Estimates, from a fitted model

# ML-estimated Debye temperature θ_D [kelvins]; ML-estimated hardness [GPa]; ML-estimated thermal conductivity [W/m·K]; ML-estimated enthalpy of formation [eV/atom]
La$_3$Rh$_4$In$_4$ [I$\bar{4}$3m, cubic] | 202 4.1 9 -0.70
Ga$_{1.01}$Co$_{0.495}$Mn$_{0.396}$Ni$_{0.099}$ | 388 5.5 14 -0.30
Ti$_{0.885}$P$_{0.0224}$As$_{0.0896}$O$_{0.0018}$ | 386 6.5 4.9 -0.38
Pr$_{0.98}$Pb$_{0.162}$Bi$_{0.648}$Te$_{1.21}$ | 180 2.1 6.1 -1.29
Co$_{0.08}$Pt$_{0.92}$ | 249 1.4 45 0.00
SbRhSe | 329 9 7.4 -0.63
Ti$_6$AlSiS$_4$ | 504 6.0 3.4 -1.27
Ir0.58Rh0.3456Ni0.0144Se2 | 233 4.1 3.2 -0.43